Estimates, from a fitted model

For each compound: ML-estimated band gap [eV]; ML-estimated ΔH_f [eV/atom]
Cs0.2Rb0.8CuZrSe3 | 0.94, -1.28
AlBiSe3O9 | 4.16, -1.41
CoBr1.94Cl0.06 | 3.70, -0.75
Na3TiAgSe4 | 1.76, -1.07
Ga2AgS3.25Se0.25 | 2.73, -0.76
Li2.7BiPd0.3 | 0.33, -0.58
Ag8Ga6GeS18Zn3 | 2.52, -0.63
Ca1.6Mn0.4SnO4 | 3.15, -2.66
NdP4Ge2Cu | 0.74, -0.53
Ba2As1.49Bi0.51O5 | 2.82, -2.31
BaSnN2 | 1.74, -0.52
Sb0.64Bi0.36ISe | 1.45, -0.31
Cs2AgBi0.83Sb0.17Br6 | 2.14, -1.25
Sr3Pr3(Na3O7)2 | 3.70, -2.60
Au0.1724Ba1.5516H2.447Cl | 2.74, -1.26
CoSb2S | 0.43, -0.33